# Approximate values from a learned model (not calculations)

[ML-DFT (r2SCAN)] a-SiO2/a-HfO2 heterostructure with a ternary oxide interlayer of 50 cation% Cs and 50 cation% Hg (remark: a learned potential made the glass; this method failed a lab check; the HfO2 is largely crystalline): threshold-voltage change (ΔVTH) = -1.664 V
[ML-DFT (r2SCAN)] amorphous SiO2/HfO2 interface with 3.6×10¹⁴ cations per cm² (50% Ag, 50% Zr) added as an oxide layer (remark: a learned potential made the glass; this method failed a lab check; the HfO2 is largely crystalline): threshold-voltage change (ΔVTH) = -0.677 V
[ML-DFT (r2SCAN)] a-SiO2/a-HfO2 heterostructure with a ternary oxide interlayer of 75 cation% Tb and 25 cation% Zr (remark: a learned potential made the glass; this method failed a lab check; the HfO2 is largely crystalline): threshold-voltage change (ΔVTH) = -0.332 V
[ML-DFT (r2SCAN)] a-SiO2/a-HfO2 heterostructure with a ternary oxide interlayer of 50 cation% Ac and 50 cation% Ge (remark: a learned potential made the glass; this method failed a lab check; the HfO2 is largely crystalline): threshold-voltage change (ΔVTH) = -0.412 V
[ML-DFT (r2SCAN)] a-SiO2/a-HfO2 heterostructure with a ternary oxide interlayer of 50 cation% C and 50 cation% Ca (remark: a learned potential made the glass; this method failed a lab check; the HfO2 is largely crystalline): threshold-voltage change (ΔVTH) = -0.766 V
[ML-DFT (r2SCAN)] a-SiO2/a-HfO2 heterostructure with a ternary oxide interlayer of 75 cation% Tc and 25 cation% Lu (remark: a learned potential made the glass; this method failed a lab check; the HfO2 is largely crystalline): threshold-voltage change (ΔVTH) = -0.190 V
[ML-DFT (r2SCAN)] a-SiO2/a-HfO2 heterostructure with a ternary oxide interlayer of 75 cation% Lu and 25 cation% Sm (remark: a learned potential made the glass; this method failed a lab check; the HfO2 is largely crystalline): threshold-voltage change (ΔVTH) = -0.300 V
[ML-DFT (r2SCAN)] a-SiO2/a-HfO2 heterostructure with a ternary oxide interlayer of 50 cation% B and 50 cation% Ta (remark: a learned potential made the glass; this method failed a lab check; the HfO2 is largely crystalline): threshold-voltage change (ΔVTH) = -0.218 V
[ML-DFT (r2SCAN)] amorphous SiO2/HfO2 with an oxide layer of 50% Li and 50% Zr (remark: a learned potential made the glass; this method failed a lab check; the HfO2 is largely crystalline): threshold-voltage change (ΔVTH) = -0.561 V
[ML-DFT (r2SCAN)] a-SiO2/a-HfO2 heterostructure with a ternary oxide interlayer of 75 cation% Ra and 25 cation% Po (remark: a learned potential made the glass; this method failed a lab check; the HfO2 is largely crystalline): threshold-voltage change (ΔVTH) = -1.387 V
[ML-DFT (r2SCAN)] amorphous SiO2/HfO2 with an oxide layer of 75% Cs and 25% In (remark: a learned potential made the glass; this method failed a lab check; the HfO2 is largely crystalline): threshold-voltage change (ΔVTH) = -1.819 V
[ML-DFT (r2SCAN)] amorphous SiO2/HfO2 with an oxide layer of 75% Th and 25% Y (remark: a learned potential made the glass; this method failed a lab check; the HfO2 is largely crystalline): threshold-voltage change (ΔVTH) = -0.381 V
[ML-DFT (r2SCAN)] a-SiO2/a-HfO2 heterostructure with a ternary oxide interlayer of 75 cation% In and 25 cation% B (remark: a learned potential made the glass; this method failed a lab check; the HfO2 is largely crystalline): threshold-voltage change (ΔVTH) = -0.133 V
[ML-DFT (r2SCAN)] a-SiO2/a-HfO2 heterostructure with a ternary oxide interlayer of 75 cation% P and 25 cation% Pb (remark: a learned potential made the glass; this method failed a lab check; the HfO2 is largely crystalline): threshold-voltage change (ΔVTH) = -0.700 V
[ML-DFT (r2SCAN)] amorphous SiO2/HfO2 with an oxide layer of 50% Dy and 50% Ti, at 10.9×10¹⁴ cations/cm² (remark: a learned potential made the glass; this method failed a lab check; the HfO2 is largely crystalline): threshold-voltage change (ΔVTH) = -0.193 V
[ML-DFT (r2SCAN)] a-SiO2/a-HfO2 heterostructure with a ternary oxide interlayer of 75 cation% Ac and 25 cation% Mo (remark: a learned potential made the glass; this method failed a lab check; the HfO2 is largely crystalline): threshold-voltage change (ΔVTH) = -0.528 V